hexagonal CaSb$_2$O$_6$ (calcium metaantimonate) (space group #193)
functional: ML-r2SCANh, of the electrons alone, at long wavelengths
double refraction: 0.174

triclinic CsMn$_2$Be$_2$Cu$_3$P$_3$O$_{18}$ (space group #2)
functional: ML-r2SCAN+U and HSE06
double refraction: 0.146

monoclinic Sr$_3$Sb$_2$O$_8$ (space group #15)
functional: ML-HSE06
double refraction: 0.046

monoclinic AlZn$_3$Cd$_3$PSe$_{10}$ (space group #14)
functional: ML-HSE06
double refraction: 0.062

orthorhombic BVO$_4$ (space group #30)
functional: ML-HSE06
double refraction: 0.232

monoclinic BaMgZrSi$_8$O$_{20}$ (space group #11)
functional: ML-r2SCAN
double refraction: 0.020

trigonal Ho$_2$ZrAs$_2$F$_4$ (space group #164)
functional: ML-r2SCAN, of the electrons alone, at long wavelengths
double refraction: 1.156

Li24V7TeHO32 (space group C2/m)
functional: ML-HSE06
double refraction: 0.055

Sr2LuNbO6 (space group P21/c)
functional: ML-r2SCAN
double refraction: 0.013

rhombohedral Ba$_2$CaTeO$_6$ (space group #148)
functional: ML-r2SCAN
double refraction: 0.009

monoclinic Rb$_2$LiCo(CN)$_6$ (space group #13)
functional: ML-HSE06
double refraction: 0.014

Na2UNi3PbO11 (space group Ama2)
functional: ML-r2SCAN+U and HSE06
double refraction: 0.345

orthorhombic Er$_2$(SeO$_4$)$_3$ (space group #60)
functional: ML-HSE06, of the electrons alone, at long wavelengths
double refraction: 0.013

triclinic La$_3$Lu$_{21}$Mo$_4$O$_{48}$ (space group #2)
functional: ML-r2SCAN, of the electrons alone, at long wavelengths
double refraction: 0.049

Gd3InBi3AuO12 (space group R-3)
functional: ML-r2SCAN
double refraction: 0.109

monoclinic MoTa$_2$O$_6$ (space group #14)
functional: ML-HSE06
double refraction: 0.427

monoclinic hafnium fluoride
functional: ML-r2SCAN
double refraction: 0.033

rhombohedral Sr$_3$In$_2$Si$_2$Se$_8$ (space group #146)
functional: ML-r2SCAN and r2SCAN+rVV10
double refraction: 0.070

rhombohedral In$_2$CaMnO$_6$ (space group #148)
functional: ML-r2SCAN+U and HSE06
double refraction: 0.212

orthorhombic BeCsInSe$_3$ (space group #63)
functional: ML-HSE06
double refraction: 0.291

FrCu2Sc3Te6 (space group C2/m)
functional: ML-r2SCAN and r2SCAN+rVV10
double refraction: 0.359

rhombohedral ScBiLi2CO2 (space group R3m)
functional: ML-r2SCAN, of the electrons alone, at long wavelengths
double refraction: 0.757

NaLaGeO4 (space group Pnma)
functional: ML-r2SCAN and HSE06
double refraction: 0.038

LiCd2AuS4 (space group Cmmm)
functional: ML-r2SCAN and HSE06
double refraction: 0.563